Rough figures, taken from calculations and perturbed at random

{"formula": "ferroelectric orthorhombic HfO2", "case": "hydrogen–carbon complex (H_i–C_O)", "xc": "approximate HSE06", "remark": "the host may rearrange around C_O–H_i(+7); C_O–H_i(+7) may not be converged; C_O–H_i(+5) may not be converged", "(+5/+7) level relative to the valence band maximum [eV]": 1.7}